Ca2SbN3 (space group Cmc21), (100) surface, from the bulk band edges
functional: ML-r2SCAN meta-GGA
ionization energy: 3.50 eV

Mg2SnO4(110) surface (space group Fdd2, orthorhombic), from the bulk band edges
functional: ML-HSE06 hybrid DFT
ionization energy: 7.46 eV

GaVO4(011) surface (space group Cmcm, orthorhombic), from the bulk band edges
functional: ML-HSE06 hybrid DFT
ionization energy: 9.44 eV

Sr2OBr2(010) surface (space group C2/m, monoclinic), from the bulk band edges
functional: ML-HSE06 hybrid DFT
ionization energy: 5.88 eV

Sr2NiF6(10-2) surface (space group P21/c, monoclinic), from the bulk band edges
functional: ML-r2SCAN+U
ionization energy: 7.41 eV

NiRhF6(01-12) surface (space group R-3, rhombohedral), from the bulk band edges
functional: ML-HSE06 hybrid DFT
ionization energy: 9.73 eV

V2O5(100) surface (space group C2/c, monoclinic), from the bulk band edges
functional: ML-HSE06 hybrid DFT
ionization energy: 9.14 eV

RbK(OH)Cl(001) surface (space group P21/m, monoclinic), from the bulk band edges
functional: ML-r2SCAN meta-GGA
ionization energy: 4.85 eV

Rb3Ru2Cl9(10-12) surface (space group P63/mmc, hexagonal), from the bulk band edges
functional: ML-r2SCAN+rVV10
ionization energy: 5.49 eV

Al2(TcO3)3 (space group P63/m), (10-11) surface, from the bulk band edges
functional: ML-r2SCAN meta-GGA
ionization energy: 6.02 eV

K2GeF6(01-11) surface (space group P-3m1, trigonal), from the bulk band edges
functional: ML-HSE06 hybrid DFT
ionization energy: 10.64 eV

ordered Zn0.5Cd0.5S(114) surface (space group P-4m2, tetragonal), from the bulk band edges
functional: ML-r2SCAN meta-GGA
ionization energy: 6.22 eV

K2HfMo2O9(100) surface (space group P42/m, tetragonal), from the bulk band edges
functional: ML-r2SCAN+U
ionization energy: 6.86 eV

SrScAuTe3(010) surface (space group Cmcm, orthorhombic), from the bulk band edges
functional: ML-HSE06 hybrid DFT
ionization energy: 3.06 eV

CsHgAlSe3(201) surface (space group P212121, orthorhombic), from the bulk band edges
functional: ML-HSE06 hybrid DFT
ionization energy: 5.67 eV

LaAlTeO6 (space group P-31c), (10-12) surface, from the bulk band edges
functional: ML-r2SCAN meta-GGA
ionization energy: 7.56 eV

RbK2AgO2(101) surface (space group Pnnm, orthorhombic), from the bulk band edges
functional: ML-r2SCAN meta-GGA
ionization energy: 2.24 eV

ZnCo3F8(031) surface (space group C222, orthorhombic), from the bulk band edges
functional: ML-r2SCAN+U
ionization energy: 7.38 eV

Cs2HF(11-23) surface (space group R-3m, rhombohedral), from the bulk band edges
functional: ML-r2SCAN+rVV10
ionization energy: 3.17 eV

TiBe3Si8N14(10-1) surface (space group Pm, monoclinic), from the bulk band edges
functional: ML-r2SCAN meta-GGA
ionization energy: 6.00 eV

LiEuTiO4(120) surface (space group Pbcm, orthorhombic), from the bulk band edges
functional: ML-HSE06 hybrid DFT
ionization energy: 7.00 eV

CaSi2O4·2H2O (space group C2/c), (001) surface, from the bulk band edges
functional: ML-r2SCAN+U+rVV10
ionization energy: 7.03 eV

SrNb(AsO4)2(11-1) surface (space group C2/m, monoclinic), from the bulk band edges
functional: ML-r2SCAN meta-GGA
ionization energy: 5.33 eV

Cd2SiSe2S2(10-1) surface (space group P21/m, monoclinic), from the bulk band edges
functional: ML-r2SCAN+rVV10
ionization energy: 6.08 eV